Machine-learning estimates, not calculations

Formula & Space group & System & Theory & Remark & Result \\
\hline
monoclinic HfO2 & P21/c & interstitial N next to interstitial Ni & surrogate HSE06 & - & binding energy (positive if they attract) (N_i(-1) + Ni_i(0) → N_i–Ni_i(-1)) 0.94 eV \\
wurtzite AlN & P63mc & substitutional B on the Al site adjacent to O at an interstitial site & ML-estimated HSE06 & shallow levels aren't counted & transition level above valence band (0/-2) 3.42 eV \\
4H-SiC & - & Al on Si's site next to Se on C's site & estimated HSE06 & - & charge-conserving binding energy for Al_Si(-1) + Se_C(0) → Al_Si–Se_C(-1) 0.49 eV \\
m-ZrO2 & - & complex of beryllium on the zirconium site and an oxygen interstitial & ML-predicted HSE06 & - & complex binding energy, Be_Zr(0) + O_i(0) → Be_Zr–O_i(0) 1.8 eV \\